Estimates only: a machine-learned model predicted what each named method would give, and no value below is a calculation or measurement. Some random noise has been added.

Applied to substitutional Al on the Si site at the junction of Sr and Si(100) (remark: an idealized interface), surrogate r²SCAN gives the segregation energy per dopant atom as -0.6 eV.
In the surrogate r²SCAN description of an extra H atom between lattice sites at the Zr0.8Sc0.2O1.9/Ge(100) interface (remark: an idealized interface; a learned potential made the glass), the dopant segregation energy (best interface site relative to the semiconductor interior, negative if the interface is preferred) is about -0.73 eV.
The surrogate r²SCAN functional places the best-site segregation energy (interface minus semiconductor interior) for the CuAl2 (relaxed from COD 9012196)/Si(100) interface with a single Mg atom replacing Si (remark: an idealized interface) at -2.70 eV.
Our surrogate r²SCAN estimate of the segregation energy for Sn occupying one Si site in the interfacial region of V2B3 (relaxed from COD 1510956)/Si(100) (remark: an idealized interface) is about -0.77 eV.
Property: interface segregation energy (referenced to the dopant inside the semiconductor, negative if the best interface site attracts it); system: the Cu interstitial at the Ti0.8Zr0.2O2/Ge(100) interface (remark: an idealized interface; a learned potential made the glass); surrogate r²SCAN value: -0.8 eV.
Going by surrogate r²SCAN, the best-site segregation energy for the Fe_i defect at the boundary between Si(100) and a film of TaAl3 (relaxed from COD 4312726) (remark: an idealized interface) should be -1.9 eV.
The surrogate r²SCAN value of the best-site segregation energy (interface minus semiconductor interior) for the S_Si substitutional defect at the junction of Er5Si3 and Si(100) (remark: an idealized interface) is -2.6 eV.
The surrogate r²SCAN bulk-to-interface transfer energy (dopant energy at the best interface site minus that in the semiconductor) for Li at an interstitial site in the interfacial region of Y (hcp)/Si(110) (remark: an idealized interface) is -1.4 eV.
The surrogate r²SCAN functional places the interfacial segregation energy for substitutional N sitting between the Yb film and the Si(110) surface (remark: an idealized interface) at about -3.0 eV.
Based on surrogate r²SCAN, the interfacial segregation energy for a single B interstitial at the interface between PdSn3 (relaxed from COD 1536193) and Si(100) (remark: an idealized interface) is estimated at -3.7 eV.
Estimated segregation energy (best interface site versus semiconductor bulk, negative values favour pile-up) for the Sb_Ge substitutional defect where Zr5Si3 meets Ge(110) (remark: an idealized interface) (surrogate r²SCAN): -1.5 eV.
[surrogate r²SCAN] The interfacial dopant segregation energy for an extra Sc atom between lattice sites sitting between the Mo3Ge film and the Si(110) surface (remark: an idealized interface) is about -2.9 eV.
Surrogate r²SCAN predicts the bulk-to-interface segregation energy for interstitial Zn located at the Si(110)/LaGe boundary (remark: an idealized interface) to be about -3.0 eV.
For reference, the surrogate r²SCAN segregation energy (negative when the best interface site is more stable than a site inside the semiconductor) for the Ru interstitial placed at the La-on-Si(110) interface (remark: an idealized interface) is -2.7 eV.
We report the surrogate r²SCAN segregation energy (final minus initial energy as the dopant leaves the semiconductor interior for the best interface site) for substitutional Mg on the Ge site in the interfacial region of RuB2 (relaxed from COD 1510818)/Ge(100) (remark: an idealized interface) as about -1.62 eV.
The entry for the C interstitial at the boundary between Si(100) and a film of Cu3Se2 (relaxed from COD 9009856) (remark: an idealized interface) records the surrogate r²SCAN dopant segregation energy (best interface site relative to the semiconductor interior, negative if the interface is preferred) as -1.4 eV.
For an interstitial F atom where Mo8P5 meets Ge(100) (remark: an idealized interface), we find the surrogate r²SCAN segregation energy (final minus initial energy as the dopant leaves the semiconductor interior for the best interface site) to be about -0.70 eV.
